Task: estimate the ML-G0W0 with spin-orbit coupling result for Sn₂Sc₂Na₂TeO₁₀ in No. 14.
Answer: predicted energy band gap 4.14 eV

Task: estimate the ML-HSE result for Sc2As3O6 in C2/m.
Answer: predicted energy band gap 0.00 eV

Task: estimate the ML-HSE result for K₅BrCl₄ in No. 123.
Answer: predicted energy band gap 6.06 eV

Q: What does ML-HSE give for MoZrNa₂O₆ in No. 5?
A: The predicted energy band gap is 4.06 eV.

Q: What does ML-HSE give for NpCuRbSe₃ in No. 63?
A: The predicted energy band gap is 1.71 eV.

Task: estimate the ML-HSEsol result for Al₄In₂Si₃O₁₅ in No. 11.
Answer: predicted energy band gap 5.22 eV

Q: What does ML-GW (G₀W₀@HSE06) give for CdBi₂Se₄ in No. 34?
A: The predicted energy band gap is 1.40 eV.

Q: What does ML-HSE give for Rb₂TeF₇ in No. 15?
A: The predicted energy band gap is 1.44 eV.

Q: What does ML-HSE give for HfSbP₃O₁₂ in No. 161?
A: The predicted energy band gap is 4.92 eV.

Q: What does ML-HSE give for BNpO₄ in No. 14?
A: The predicted energy band gap is 3.13 eV.

Task: estimate the ML-HSE result for AgAlGeS4 in Cc.
Answer: predicted energy band gap 3.20 eV

Task: estimate the ML-HSE result for AlSiF₅ in No. 71.
Answer: predicted energy band gap 4.75 eV